non-crystalline Al<sub>0.32</sub>Sr<sub>0.27</sub>Ca<sub>0.26</sub>B<sub>0.15</sub>O<sub>1.235</sub> by ML-r²SCAN (remark: a learned potential made the glass) → DC dielectric constant 10.3
VNbC<sub>2</sub> (P4/mmm, no. 123) by ML-r²SCAN → electron-phonon resistivity at 300 K 32.5 μΩ-cm
LiSn<sub>3</sub>GaP<sub>2</sub>Te<sub>2</sub> (P2/m, no. 10), V<sub>Te</sub><sup>0</sup>, Te-rich growth conditions by ML-r²SCAN → formation enthalpy 1.72 eV
Mo3W on amorphous Al2O3 with 2 O/nm² between them by ML-r²SCAN (remark: a learned potential made the glass) → unrelaxed work of adhesion 2.16 J m-2
Pd (Fm-3m), dilute Si solute by ML-r²SCAN → solution energy referenced to the solute's elemental chemical potential -1.83 eV
Ni2PdSb (I4/mmm), (105) surface by ML-r²SCAN → surface energy per unit area 1.19 J m-2
K<sub>13</sub>In<sub>2</sub> (P-1, no. 2), (010)-oriented surface by ML-r²SCAN+rVV10 → surface energy per unit area 0.16 J m-2
film of monoclinic ZrSe<sub>3</sub> (001) on cubic ZnTe (110) by ML-r²SCAN+rVV10 (remark: this method failed a lab check) → work per unit area to separate the interface into two free surfaces 0.22 J m-2
non-crystalline Hf<sub>0.31</sub>Ge<sub>0.5</sub>Se<sub>0.19</sub> by ML-r²SCAN (remark: a learned potential made the glass) → DC dielectric constant 20.3
film of orthorhombic LaGaO<sub>3</sub> (110) on orthorhombic Zn<sub>2</sub>SnO<sub>4</sub> (001) [spinel (100)] by ML-r²SCAN+rVV10 (remark: this method failed a lab check) → work per unit area to separate the interface into two free surfaces 1.75 J m-2
crystalline Nb3HfC4 on amorphous ZrO2 by ML-r²SCAN (remark: a learned potential made the glass; this method failed a lab check) → metal gate effective work function 4.00 eV
SiIr<sub>2</sub>O<sub>6</sub> (Cmmm, no. 65), (130)-oriented surface by ML-RPBE → RPBE ΔE<sub>ads</sub>(*O) 1.69 eV